{"formula": "Zn0.625Mg0.375S0.5625Se0.4375/Ge heterojunction, (001) orientation, at the in-plane lattice constant of GaAs", "xc": "ML-HSE06+SOC", "remark": "this method failed a lab check", "ΔEv (Zn0.625Mg0.375S0.5625Se0.4375 relative to Ge) [eV]": -2.09}
{"formula": "BiGaS3", "sg": "Pnma, #62", "case": "Ga-site vacancy (VGa), Δμ at the growth limit of lowest defect ΔHf", "xc": "ML-r²SCAN+rVV10 with HSE06 band edges", "remark": "further charges may be stable", "energy of defect formation with the Fermi level at the gap centre [eV]": 1.42}
{"formula": "AgAlCl3", "sg": "Pnma, #62", "xc": "ML-r2SCAN", "remark": "without LO-TO splitting", "highest optical phonon frequency at Γ [1/cm]": 455}
{"formula": "P4/mmm TlAlF4(001) with a P4/mmm K2PtCl4(001) overlayer", "xc": "ML-r²SCAN+rVV10", "remark": "this method failed a lab check", "ideal work of separation [J/m^2]": 0.39}
{"formula": "VCoSi on 3C-SiC(001)", "xc": "ML-r2SCAN", "interface energy E_int [J/m^2]": 2.58}
{"formula": "CsRb2AcF6", "sg": "C2/m, #12", "xc": "ML-r2SCAN", "mh* [m_0]": 6.5}
{"formula": "CuIn2PS2", "sg": "I-4m2, #119", "case": "(114) face", "xc": "an ML model of the study of adsorption in HSE06+D4 (starting from r²SCAN's structures)", "H adsorption energy (HSE06+D4) [eV]": 0.00}
{"formula": "Si0.3125Ge0.6875/Si0.90625Ge0.09375 heterojunction, (001) orientation, at the in-plane lattice constant of Ge", "xc": "ML-HSE06+SOC", "remark": "this method failed a lab check", "ΔEc (Si0.90625Ge0.09375 relative to Si0.3125Ge0.6875) [eV]": -0.56}